Surrogate-model predictions

| Compound | Functional | Remark | Work per unit area to separate the interface into two free surfaces [J m-2] |
|---|---|---|---|
| P42/mmc PtS(101) on P-421m BaS3(100) | surrogate r2SCAN+rVV10 | - | 1.49 |
| SnS₂(0001) on an InVO₄(010) substrate | surrogate r2SCAN+rVV10 | - | 0.22 |
| PtAl(110) on a SnO₂(110) substrate | surrogate r2SCAN+rVV10 | this method failed a lab check: work of separation | 2.05 |
| Fm-3m Pt(110) on Pm-3m YbIn(111) | surrogate r2SCAN+rVV10 | - | 4.04 |
| Pt(100) on a V(110) substrate | surrogate r2SCAN+rVV10 | - | 6.39 |
| FeCo(110) on a TaTe₂(201̄) substrate | surrogate r2SCAN+rVV10 | - | 1.46 |
| Ag₃Sn(100) on a PdCoO₂(0001) substrate | surrogate r2SCAN+rVV10 | - | 3.41 |
| YB₄(001) on a TaON(100) substrate | surrogate r2SCAN+rVV10 | this method failed a lab check: work of separation | 2.5 |